Estimated by a model fitted to DFT

crystal & space group & case & theory & migration barrier [eV] \\
\hline
GaSb & F-43m & Au migration by the interstitial mechanism, zinc-blende, charge -1 & ML-estimated DFT (r2SCAN) & 0.72 \\
corundum Al2O3 & - & migration of the iodine interstitial, 3+ charge state & ML-estimated DFT (r2SCAN) & 2.87 \\
HfZrO4 & Pc & Mn migration by the interstitial mechanism, ordered ferroelectric, charge +4 & ML-estimated DFT (r2SCAN) & 2.51 \\
polar orthorhombic HfO2 & - & migration of the boron interstitial, 1+ charge state & surrogate DFT (r2SCAN) & 1.17 \\
InP & - & migration of the carbon interstitial, 2- charge state & ML-estimated hybrid DFT (HSE06) & 1.34 \\
ordered zinc-blende SiGe & - & migration of the lanthanum interstitial, 3+ charge state & ML-DFT (r2SCAN) & 1.56 \\
zinc-blende ZnS & - & migration of the titanium interstitial, 2+ charge state & ML-predicted DFT (r2SCAN) & 1.2 \\
SiC & F-43m & W migration by the interstitial mechanism, 3C, charge +2 & surrogate hybrid DFT (HSE06) & 2.36 \\
orthorhombic YF3 & - & migration of the zirconium interstitial, 4+ charge state & surrogate DFT (r2SCAN) & 2.29 \\
TiO2 & I41/amd & vanadium migration by the interstitial mechanism, anatase, charge +2 & ML-predicted DFT (r2SCAN) & 1.19 \\
monoclinic ZrO2 & - & migration of the nickel interstitial, 3+ charge state & surrogate DFT (r2SCAN) & 3.32 \\
GeO2 & P42/mnm & Mn migration by the interstitial mechanism, rutile, charge +3 & ML-DFT (r2SCAN) & 0.87 \\
CdTe & F-43m & C migration by the interstitial mechanism, zinc-blende, charge +2 & surrogate hybrid DFT (HSE06) & 0.95 \\
C & Fd-3m & B migration by the interstitial mechanism, diamond-cubic, charge 0 & ML-estimated hybrid DFT (HSE06) & 1.6 \\
bixbyite In2O3 & - & migration of the germanium interstitial, 4+ charge state & ML-estimated DFT (r2SCAN) & 1.49 \\
tetragonal SnO & - & migration of the bromine interstitial, 1+ charge state & ML-estimated hybrid DFT (HSE06) & 0.9 \\